| compound | space group | method | bulk modulus [GPa] |
|---|---|---|---|
| P3SeTe3 | R-3m, #166 | ML-r2SCAN+rVV10 | 30.8 |
| Ba6Sb2Se3 | R-3c, #167 | ML-r2SCAN+rVV10 | 30.6 |
| W4C11H15 | P3, #143 | ML-r2SCAN | 46.0 |
| magnesium vanadium carbide (Mg6V10C15) | Im-3m, #229 | ML-r2SCAN | 207 |
| Rb5LiO2Te | P4/mmm | ML-r2SCAN | 19.0 |
| FrRb2Au3 intermetallic | R-3, #148 | ML-r2SCAN | 12.5 |
| yttrium zinc titanium oxide (Y2ZnTiO6) | P2_1/c, #14 | ML-r2SCAN | 182 |
| Fe5Co2Al7 | P2/m | ML-r2SCAN | 143 |
| Ti3Cr2In11Pd18 intermetallic | P3, #143 | ML-r2SCAN | 136 |
| Ca2LaMn2Sn2 intermetallic | R-3m, #166 | ML-r2SCAN | 45.1 |
| yttrium zinc telluride (Y4ZnTe3) | Cmcm, #63 | ML-r2SCAN+rVV10 | 64 |
| ordered NiGe0.25Si1.75 | P6_3/mmc, #194 | ML-r2SCAN | 158 |
| La2PdRh2Si3 | Amm2 | ML-r2SCAN | 126 |
| O6RhSbSr2 | P2_1/m, #11 | ML-r2SCAN | 160 |
| WNi4Pt4 intermetallic | I4/mmm, #139 | ML-PBEsol | 271 |
| Au10BaFeIn4Mn | Pm, #6 | ML-r2SCAN | 87 |
| GeMn3O10SeSn | P-6c2, #188 | ML-r2SCAN+U | 149 |
| FeHgP16Pb | P6_3mc, #186 | ML-r2SCAN+rVV10 | 46.2 |
| manganese molybdenum platinum nitride (Mn21Mo3Pt16N32) | P6_3/mmc, #194 | ML-r2SCAN | 221 |
| lithium tungsten oxide (Li7W5O16) | I-42m, #121 | ML-r2SCAN | 119 |
| Cs2Be13Te14 | I-43m | ML-r2SCAN+rVV10 | 51.5 |
| lanthanum nickel oxide (La3NiO4) | P-3m1, #164 | ML-PBEsol | 123 |
| barium samarium magnesium nitride (Ba2SmMgN3) | P2_1, #4 | ML-r2SCAN+rVV10 | 67 |
| Ag2MoS4 | P-42m | ML-r2SCAN+rVV10 | 21.4 |